Estimated by a model fitted to DFT

Crystal; Functional; Remark; Work of separation [J m⁻²]
Pm-3m RuAl(111) on Cmcm FeAl6(001); ML-estimated r2SCAN+rVV10; -; 5.45
VRh₃(100)/RuB₂(001); ML-estimated r2SCAN+rVV10; -; 4.8
Be(10-10)/CoSi(110); ML-estimated r2SCAN+rVV10; -; 2.93
AgCuS(010)/TlBiS₂(01-12); ML-estimated r2SCAN+rVV10; -; 0.65
CoSi₂(110)/Fe₄N(111); ML-estimated r2SCAN+rVV10; -; 4.44
ZnO(0001)A/6H SiC(0001)A; ML-estimated r2SCAN+rVV10; -; 5.7
TiAl(101)/Nb₃Si₂(100); ML-estimated r2SCAN+rVV10; -; 3.57
Ta(110) deposited on HfSi₂(111); ML-estimated r2SCAN+rVV10; this method has passed no lab check, and failed one on pairs that react; 4.17
BaNbO₃(100)/LaOCl(001); ML-estimated r2SCAN+rVV10; this method failed a lab check: work of separation; 0.96
Cmcm Zr3AlN(010) on P6222 NbSi2(10-10); ML-estimated r2SCAN+rVV10; -; 3.9
Pm-3m YAg(111) on Pm-3m PrB6(111); ML-estimated r2SCAN+rVV10; -; 2.06
CdF₂(111)/Bi₂O₂S(110); ML-estimated r2SCAN+rVV10; -; 0.44
Hf₅Te₄(110)/hexagonal La(0001); ML-estimated r2SCAN+rVV10; -; 1.56
ZrB₂(0001)/Y₂BiO₂(001); ML-estimated r2SCAN+rVV10; -; 3.8
I-42m Cu2CdSiTe4(001) on R-3m Ca2PI(10-14); ML-estimated r2SCAN+rVV10; -; 0.65
NiSb₂(010)/NdS₂(100); ML-estimated r2SCAN+rVV10; this method failed a lab check: work of separation; 0.71
Ta₂AlC(0001)/HfSiO₄(101); ML-estimated r2SCAN+rVV10; this method failed a lab check: work of separation; 1.84
Pm-3m VIr3(100) on I4/mmm BaO2(001); ML-estimated r2SCAN+rVV10; this method failed a lab check: work of separation; 4.25
PtGe₂(101)/Ag(110); ML-estimated r2SCAN+rVV10; -; 1.83
GaP(100)/Si₃Ge(112) [diamond structure (110)]; ML-estimated r2SCAN+rVV10; -; 2.31
LaTe(100)/NdTe(100); ML-estimated r2SCAN+rVV10; -; 1.2
FePt(001)/Li₂AgSb(110); ML-estimated r2SCAN+rVV10; this method failed a lab check: work of separation; 2.55
P-6m2 NbN(10-10) on P63/mmc Os(0001); ML-estimated r2SCAN+rVV10; -; 3
TiAl(101) deposited on Al-terminated Ti₃AlC₂(0001); ML-estimated r2SCAN+rVV10; this method has passed no lab check, and failed one on pairs that react; 3.16